# Values estimated by a neural network for possibly hypothetical materials (not calculations)

Q: What does ML-r2SCAN give for Co2Pt [P3121]?
A: The spin polarization of the current is 60 %.

Task: estimate the ML-r2SCAN result for triclinic Ca₃TiCuPoPtO₁₀ [P1̄, #2] (at 300 K).
Answer: Γ_4ph as a percentage of Γ_total for heat-carrying phonons 9.6

Task: estimate the ML-r²SCAN+rVV10 result for Gd2IrHg [Fm-3m].
Answer: g(EF) 0.602 per eV per atom

Q: What does ML-r2SCAN give for Li14Nb2O3N6 [P-3]?
A: The F_vib including zero-point energy at 1000 K is -150 meV atom⁻¹.

Q: What does ML-r2SCAN give for tetragonal MoMn₃Ni₁₂ [P4/mmm, #123]?
A: The maximum spin moment within an atomic sphere is 3.62 μ_B.

Task: estimate the ML-r2SCAN result for monoclinic Y₂Ag₂SeS₃ [Cm, #8] (at 300 K).
Answer: coherences' conductivity κC as a percentage of total lattice thermal conductivity 11.9

Q: What does ML-r2SCAN give for orthorhombic RbGdMgO₃ [Cmcm, #63]?
A: The magnetic moment per atom is 0.000 Bohr magnetons per atom.

Task: estimate the ML-r2SCAN result for cubic GdCu₄Au [P4̄3m, #215].
Answer: ΔEf with SOC -0.31 eV atom⁻¹